# Learned estimates of DFT results for known or invented materials (not first-principles results)

Crystal & Space group & Case & Method & Remark & Result \\
\hline
Ta5Co4P4 & No. 87 & - & ML-r2SCAN meta-GGA & - & predicted E_gap 0.00 eV \\
Mn2TaC & No. 187 & - & ML-r2SCAN, quasi-harmonic to first order & - & mean linear thermal expansion coefficient at room temperature from r2SCAN 7.0 10⁻⁶/K \\
BScO3 & No. 12 & - & ML-r2SCAN+rVV10 & - & bulk modulus B 184 GPa \\
Zr6Sc4Ti3Mn2 & No. 85 & - & ML-r2SCAN meta-GGA & - & plasma energy 2.01 eV \\
Na3AgPt2Br8 & No. 216 & - & ML-HSE06 hybrid DFT & - & predicted E_gap 2.40 eV \\
bilayer CaHBr & - & - & ML-r2SCAN+rVV10 & this method failed a lab check & work of adhesion 0.278 J/m2 \\
RhPt6Sn & No. 69 & - & ML-r2SCAN meta-GGA & - & plasma energy 4.17 eV \\
C11H6Li2N6O & Ima2 & - & ML-r2SCAN+rVV10 & - & bulk modulus B 18.1 GPa \\
Fe7(HPO4)4(PO4)2 & P-1 & - & ML-HSE06 hybrid DFT & - & electronic contribution to the dielectric constant 2.90 \\
Rb2ZnCl4 & Pnma & (010) surface, from the bulk band edges & ML-r2SCAN+rVV10 & - & VBM depth below vacuum 7.41 eV \\
PtSi(100) [Pnma]/BaTe3(001) [P-421m] & - & - & ML-r2SCAN+rVV10 & this method failed a lab check & interfacial work of separation 1.26 J/m2 \\
CdAuF4 & No. 140 & - & ML-r2SCAN meta-GGA & - & static dielectric constant 7.4 \\
NaLiNb2Te4 & P-3m1 & - & ML-r2SCAN meta-GGA & - & m_h 0.84 m_0 \\
Hf/Ge(100) & - & - & ML-r2SCAN meta-GGA & - & interfacial energy -0.94 J/m2 \\
SnVO4 & No. 31 & - & ML-r2SCAN+U & - & shear modulus of elasticity 98 GPa \\
junction between NaSbO3 and CaHfO3, pseudomorphic on LSAT(001) & - & - & an ML model of a dielectric-dependent hybrid with spin–orbit coupling & this method failed a lab check & valence band offset E_v(NaSbO3) − E_v(CaHfO3) -0.68 eV \\